Estimated by a model fitted to DFT

We ran ML-predicted hybrid DFT (HSE06) on the K–W complex (KLa–WLa) in rhombohedral lanthanum aluminate in R-3c, No. 167 and found that its Eb (positive if bound) for neutral pair from neutral constituents is 6.93 eV.

We ran ML-predicted hybrid DFT (HSE06) on the Cu–vacancy complex (CuGa–VGa) in GaN (gallium nitride) and found that its Eb (positive if bound) for Cu(Ga)[2-] + V(Ga)[1-] -> (Cu(Ga)-V(Ga))[3-] is -0.35 eV.

We ran ML-hybrid DFT (HSE06) on Be on Al's site next to Fe on Al's site in α-Al2O3 in R-3c and found that its Eb (positive if bound) for neutral pair from neutral constituents is 0.75 eV.

We ran estimated hybrid DFT (HSE06) on In on Si's site next to N on Si's site in 4H-SiC in P63mc and found that its Eb (positive if bound) for In(Si)[1-] + N(Si)[0] -> (In(Si)-N(Si))[1-] is 0.49 eV.

When the P–Si complex (PCd–SiTe) in CdTe (cadmium telluride) is calculated with ML-estimated hybrid DFT (HSE06), the Eb (positive if bound) for P(Cd)[1+] + Si(Te)[0] -> (P(Cd)-Si(Te))[1+] is 0.76 eV.

When the Se–O complex (Se(O)–O(i)) in monoclinic gallium oxide is calculated with estimated hybrid DFT (HSE06), the Eb (positive if bound) for Fermi level at the host's own trapped hole's level is 0.71 eV.

When the Sn–Sn complex (SnSi–SnSi) in β-silicon nitride is calculated with estimated hybrid DFT (HSE06), the Eb (positive if bound) for Sn(Si)[2-] + Sn(Si)[0] -> (Sn(Si)-Sn(Si))[2-] is 0.15 eV.

We ran ML-estimated hybrid DFT (HSE06) on the Mn–O complex (Mn(i)–O(i)) in Si (silicon) and found that its Eb (positive if bound) for Mn(i)[1+] + O(i)[0] -> (Mn(i)-O(i))[1+] is 0.83 eV.